YRh2 in contact with Si(111) | ML-r2SCAN with HSE06 band edges (remark: this method failed a lab check) | Schottky barrier to the conduction band: 0.5 eV
ErZn12 on Ge(001) | ML-r2SCAN with HSE06 band edges (remark: this method failed a lab check; 4f levels left out) | Schottky barrier to the conduction band: 0.4 eV
TaNi2 on AlGaSb2(001) | ML-r2SCAN with HSE06 band edges (remark: this method failed a lab check) | Schottky barrier to the conduction band: 0.5 eV
Sc2Sb in contact with 4H-SiC(000-1) | ML-r2SCAN with HSE06 band edges (remark: this method failed a lab check) | Schottky barrier to the conduction band: 1.2 eV
ErH2 in contact with CdSe(000-1) | ML-r2SCAN with HSE06 band edges (remark: this method failed a lab check; 4f levels left out) | Schottky barrier to the conduction band: -0.2 eV
Pd3Pb on Si(001) | ML-r2SCAN with HSE06 band edges (remark: this method failed a lab check) | Schottky barrier to the conduction band: 0.6 eV
WB2 in contact with 4H-SiC(0001) | ML-r2SCAN with HSE06 band edges (remark: this method failed a lab check) | Schottky barrier to the conduction band: 1.0 eV
LaSn3 in contact with GaAs(001) | ML-r2SCAN with HSE06 band edges (remark: this method failed a lab check) | Schottky barrier to the conduction band: 0.4 eV
PtGe in contact with β-Ga2O3(-201) | ML-r2SCAN with HSE06 band edges (remark: this method failed a lab check) | Schottky barrier to the conduction band: 0.7 eV
YRh5 on Si(111) | ML-r2SCAN with HSE06 band edges (remark: this method failed a lab check) | Schottky barrier to the conduction band: 0.5 eV
BaSi6 in contact with AlGaN2(0001) | ML-r2SCAN with HSE06 band edges (remark: this method failed a lab check) | Schottky barrier to the conduction band: 0.5 eV
ScSn2 in contact with CdSe(10-10) | ML-r2SCAN with HSE06 band edges (remark: this method failed a lab check) | Schottky barrier to the conduction band: -0.4 eV